Predictions of a model fitted to DFT for materials that may not exist

Task: estimate the ML model of a learned potential result for amorphous Sb57Sc43 oxynitride with 12% N.
Answer: density 4.68 g/cm³

Task: estimate the ML model of a learned potential result for amorphous Ge33Si16S51.
Answer: density 2.74 g/cm³

Q: What does an ML model of a learned potential give for amorphous S0.55Sb0.32As0.13?
A: The density is 3.91 g/cm³.

Q: What does an ML model of a learned potential give for amorphous silicon yttrium tantalum oxynitride (Si0.48Y0.36Ta0.16O1.629N0.181)?
A: The density is 4.46 g/cm³.

Task: estimate the ML model of a learned potential result for amorphous Sb46Al42Ta12 oxide.
Answer: density 4.42 g/cm³

Task: estimate the ML model of a learned potential result for amorphous Se0.45Ge0.36As0.19.
Answer: density 4.52 g/cm³

Q: What does an ML model of a learned potential give for amorphous Al44Si39Sc17 oxynitride with 16% N?
A: The density is 2.88 g/cm³.

Task: estimate the ML model of a learned potential result for amorphous Si0.58La0.3Al0.12O1.79.
Answer: density 3.64 g/cm³

Q: What does an ML model of a learned potential give for amorphous Mg0.36Si0.34Al0.3O1.49?
A: The density is 2.67 g/cm³.

Task: estimate the ML model of a learned potential result for amorphous Te0.82Ga0.09As0.09.
Answer: density 5.60 g/cm³

Task: estimate the ML model of a learned potential result for amorphous Si0.49Mg0.3La0.21O1.59.
Answer: density 3.56 g/cm³

Q: What does an ML model of a learned potential give for amorphous Te0.61Ge0.31Si0.08?
A: The density is 5.07 g/cm³.